Neural-network predictions for real and hypothetical materials

Compound, Space group, Theory, Remark, Result
orthorhombic AlCu2Ir6, Fmmm, ML-r2SCAN, -, elastic tensor component C66 159.3 GPa
Dy2Ta3Ge4, Pnma, ML-r2SCAN, -, dip position in the reflection spectrum 468 nm
tetragonal Ga2SbO6, P42/mnm, ML-r2SCAN, -, Debye temperature θ_D from the average phonon frequency 708 K
non-crystalline Sn17As30Sb6Te47, -, ML-r2SCAN+rVV10, a learned potential made the glass, average coordination number 2.8